Calculated results with some random noise added

beta-Ga2O3 (C2/m), C on O's site next to interstitial Li by approximate HSE06 => defect-pair binding energy for C_O(-2) + Li_i(+1) → C_O–Li_i(-1) 1.56 eV
α-Al2O3, complex of fluorine on the oxygen site and an extra, interstitial oxygen atom by approximate HSE06 (remark: F_O–O_i(-1) has rearranged away from the named sites) => binding energy evaluated at the conduction band's bottom 2.57 eV
baddeleyite-type HfO2, substitutional Nb on the Hf sublattice next to substitutional S on the O sublattice by approximate HSE06 (remark: Nb_Hf–S_O(+7) may not be converged; the host may rearrange around S_O(+6); S_O(+6) may not be converged; a level of Nb_Hf–S_O may be missing) => binding energy (positive if they attract) (Nb_Hf(+1) + S_O(+6) → Nb_Hf–S_O(+7)) -1.25 eV
4H-SiC, complex of substitutional O on the C sublattice and interstitial O by approximate HSE06 => pair binding energy (O_C(+2) + O_i(0) → O_C–O_i(+2)) 1.37 eV
zinc-blende GaAs (F-43m), vacancy on the Ga sublattice in the first coordination shell of one Si atom in place of a host As atom by approximate HSE06 (remark: Si_As–v_Ga(0) can rearrange into a lower defect; Si_As–v_Ga can rearrange into a lower defect) => location of ε(0/-2) above the valence band edge 0.77 eV